crystal; symmetry; system; method; ΔE_f [eV]
Ru5 V3; #65; neutral Vac(Ru) center, under ruthenium-rich conditions; ML-DFT-r2SCAN; 2.27